| formula | symmetry | functional | piezoelectric coefficient d_33 maximized over crystal orientation [pC/N] |
|---|---|---|---|
| tetragonal ErAlO4 | I4122 | ML-r2SCAN+U and HSE06 | 0.3 |
| K2SrP4O12 | I-4 | ML-r²SCAN | 5.1 |
| BaSr2Al4Ga8O21 | Pmn21 | ML-r²SCAN | 5.0 |
| RaGeF6 | F-43m | ML-r²SCAN | 3.0 |
| monoclinic Li2Si2Ag5HgAsS11 | Cc | ML-r²SCAN | 12.7 |
| trigonal Ba7Si4SnB12 | P3m1 | ML-r²SCAN | 4.1 |
| trigonal CaYSiH | P3m1 | ML-r²SCAN | 9.2 |
| tetragonal AlNbO4 | I-4 | ML-r²SCAN | 10.5 |
| hexagonal MgI | P63mc | ML-r2SCAN+rVV10 and r2SCAN | 11.3 |
| AgMgGaS3 | Cm | ML-r²SCAN | 6.1 |
| trigonal BaZnOSe | P3 | ML-r2SCAN+rVV10 and r2SCAN | 7.8 |
| Sc4CdOSe6 | P63mc | ML-r2SCAN and PBEsol+U | 4.8 |
| orthorhombic Al2Se2O | Imm2 | ML-r2SCAN+rVV10 and r2SCAN | 5.4 |
| Sr3Hf3Si3Bi4O21 | R32 | ML-r²SCAN | 7.7 |
| triclinic Lu2Nb2O7 | P1 | ML-r2SCAN+U and HSE06 | 6.4 |
| BrWCoO6 | Pc | ML-r2SCAN+U and HSE06 | 7.6 |
| tetragonal Cu2MgTiPo4 | I-42m | ML-r²SCAN | 2.8 |
| double perovskite CaMnTi2O6 | P42mc | ML-r2SCAN+U and HSE06 | 23.1 |
| cubic Ag3TaSe4 | P-43m | ML-r²SCAN | 5.9 |
| orthorhombic Ga2Cu9P3Se6S8 | Fmm2 | ML-r2SCAN+rVV10 and r2SCAN | 1.3 |
| Ra3Y4O9 | R32 | ML-r²SCAN | 0.7 |
| rhombohedral SrCaNF | R3m | ML-r²SCAN | 10.0 |
| YAgPdF6 | P42nm | ML-r²SCAN | 3.0 |
| ZnMnTi2O6 | P42mc | ML-r2SCAN+U and HSE06 | 7.3 |